Neural-network predictions for known or invented materials (not simulated directly):

Crystal  Theory  Shortest film–substrate distance [Å]
I41/amd Sn(110) on R-3m Cs2O(0001)  ML-r²SCAN+rVV10  3.83